Crystal  Symmetry  Theory  Formation energy [eV/atom]
monoclinic Ir2Si3  C2/c  ML-r²SCAN  -0.6
rhombohedral GaCu12  R-3  ML-r²SCAN  0.0
hexagonal Ti3C  P6_3/mmc  ML-r²SCAN  -0.5
rhombohedral Hg24Cr21Nb3Pm16  R3m  ML-r²SCAN  -0.2
trigonal ScLiTeSe  P3m1  ML-r²SCAN  -1.6
LaPdAu4  F-43m  ML-r²SCAN  -0.5
orthorhombic Ag5Pd6Mg  Cmmm  ML-r²SCAN  -0.2
Sc8InFe2Sn4  P-3  ML-r²SCAN  -0.5
tetragonal Pt31Si  I4/mmm  ML-r²SCAN  0.0
Ca26MgF54  Fm-3m  ML-r²SCAN  -3.9
monoclinic C8H22Cl2Si3  C2/c  ML-r2SCAN+rVV10  -0.3
trigonal NiSc6Te  P-31c  ML-r²SCAN  -0.4